# Learned estimates of DFT results for real and hypothetical materials

We ran ML-DFT-HSE06 on N replacing O (N_O) in cadmium arsenate in P21/c (remark: further charges may be stable) and found that its transition level above valence band (0/-1) is 2.07 eV.
When Rh replacing Sr (Rh_Sr) in distrontium silicide in Pnma is calculated with ML-r2SCAN with HSE06 band edges (remark: further charges may be stable), the transition level above valence band (0/-1) is 0.41 eV.